Properties predicted by machine learning for real and hypothetical materials (not simulated directly)

formula; space group; theory; ρ0 × λ [×10⁻¹⁶ Ω m²]
MgNbSn; Pnma, No. 62; ML-DFT (r2SCAN); 27.4
CaBa4B3N6; C2, No. 5; ML-DFT (r2SCAN); 57.1
AgPtK; Imma, No. 74; ML-DFT (r2SCAN); 21.3
HfTi4C2; Cmcm, No. 63; ML-DFT (r2SCAN); 15.3
Pd4Co8VLu3; Cmcm, No. 63; ML-DFT (r2SCAN); 20.8
Cu2CaSrP2; P-3m1, No. 164; ML-DFT (r2SCAN); 192
NiCrLa2Ca; P4/mmm, No. 123; ML-DFT (r2SCAN); 25.7
Sc4GaSiO; Cmcm; ML-DFT (r2SCAN); 29.6
Ag3Ga3Al2; C2/m; ML-DFT (r2SCAN); 12.8
Sr2MgSn9; P4/mmm; ML-DFT (r2SCAN); 21.1
Mg4Ca2Sr2Si9; Immm, No. 71; ML-DFT (r2SCAN); 32.5
InRuLu; Pnma, No. 62; ML-DFT (r2SCAN); 18.7
SrCoSiGeRh; I-4m2, No. 119; ML-DFT (r2SCAN); 20.6
Mg2HPt3; Cmmm, No. 65; ML-DFT (r2SCAN); 12.5
PtNi2; I4/mmm, No. 139; ML-DFT (r2SCAN); 6.16
Al2TbLi3; P-3m1, No. 164; ML-DFT (r2SCAN); 24.8
In2Cu2Sn; Cmmm; ML-DFT (r2SCAN); 9.9
Lu15Al5GaSn12; C2/m; ML-DFT (r2SCAN); 31.9
Zr7TaCu2AgAu2; R3m; ML-DFT (r2SCAN); 20.3
La6RhPd5; Immm; ML-DFT (r2SCAN); 12.9
cobalt diarsenide (CoAs2); Pa-3, No. 205; ML-DFT (r2SCAN); 18.7
VCuS2; R-3m, No. 166; ML-DFT (r2SCAN); 162
GaRh3La2Si4; P-4m2, No. 115; ML-DFT (r2SCAN); 14.3
Au14Pb3AgGaSc5; Pmmn, No. 59; ML-DFT (r2SCAN); 19.1
PtPd2Cr2; P4/mmm, No. 123; ML-DFT (r2SCAN); 10.9
Ga3AgCa2; Fmmm, No. 69; ML-DFT (r2SCAN); 16.9
In3AgHo2; P3m1, No. 156; ML-DFT (r2SCAN); 58.9
Pd26InV6Mn2Ti2; P4/mmm, No. 123; ML-DFT (r2SCAN); 21.4
AuRh4Ca2Sb3; P-4m2, No. 115; ML-DFT (r2SCAN); 17.5
RhY4Se2S; R-3m, No. 166; ML-DFT (r2SCAN); 21.8
TaPtCu; Cmcm; ML-DFT (r2SCAN); 12.4
Ir2Ti2La; I4/mmm, No. 139; ML-DFT (r2SCAN); 14.3